Estimated by a model fitted to DFT

| crystal | symmetry | system | theory | remark | result |
|---|---|---|---|---|---|
| polar orthorhombic hafnium dioxide | - | barium interstitial migration, q=+2 | estimated r²SCAN | - | migration barrier 1.94 eV |
| 4H-SiC | P63mc | Si on C's site next to Sn on Si's site | ML-HSE | - | binding energy (isolated defects minus complex) for Si_C⁺ + Sn_Si⁰ -> (Si_C–Sn_Si)⁺ 0.14 eV |
| cubic diamond (carbon) | - | complex formed by a substitutional selenium atom and a carbon interstitial | ML-HSE | - | binding energy (isolated defects minus complex) for Se_C²⁺ + Cᵢ⁰ -> (Se_C–Cᵢ)²⁺ 1.14 eV |
| sapphire (aluminium oxide) | - | complex formed by phosphorus at the oxygen position and a sodium interstitial | ML-predicted HSE | shallow levels aren't counted | (+/0) CTL above the VBM 3.23 eV |
| HfZrO4 | Pc | Li on Zr's site next to S on O's site, an ordered alloy | estimated HSE | shallow levels aren't counted | (+/-) CTL above the VBM 2.52 eV |
| wurtzite gallium(III) nitride | P6₃mc | complex formed by selenium at the nitrogen position and a lithium interstitial | surrogate HSE | - | binding energy (isolated defects minus complex) for Se_N⁺ + Liᵢ⁺ -> (Se_N–Liᵢ)²⁺ -0.35 eV |
| rock-salt magnesia | - | complex formed by carbon at the magnesium position and a hydrogen interstitial | ML-predicted HSE | shallow levels aren't counted | (+/-) CTL above the VBM 4.64 eV |
| β-gallia | C2/m | complex formed by boron at the gallium position and a gallium monovacancy | ML-estimated HSE | shallow levels aren't counted | (2-/3-) CTL above the VBM 2.21 eV |
| diamond cubic elemental silicon | Fd-3m | complex formed by a single vacancy and a sodium interstitial | estimated HSE | shallow levels aren't counted | (0/-) CTL above the VBM 0.69 eV |
| wurtzite ZnO | P63mc | P on O's site next to interstitial Mn | estimated HSE | shallow levels aren't counted | (2+/+) CTL above the VBM 1.34 eV |
| h-BN | P63/mmc | interstitial Cl next to interstitial Fe | surrogate HSE | shallow levels aren't counted | (+/0) CTL above the VBM 2.68 eV |